Surrogate-model predictions

crystal; symmetry; case; theory; remark; result
SiC; F-43m; Mn(Si) diffusing via V(Si), q = +1, 3C; ML-predicted r2SCAN; -; migration energy 5.9 eV
diamond cubic Si; -; 1NN complex of Si at an interstitial site with an extra Ni atom between lattice sites; surrogate HSE06; -; binding energy (positive if they attract) (between neutral defects) 0.79 eV
HfO2; Pca21; nearest-neighbour configuration of an extra N atom between lattice sites and substitutional F on the O site; estimated HSE06; shallow levels aren't counted; position of the +3/+2 level above the VBM 1.75 eV
ZrO2; P42/nmc; As substituting Zr and migrating via a Zr vacancy in charge state -3, tetragonal; ML-estimated r2SCAN; -; migration barrier 2.94 eV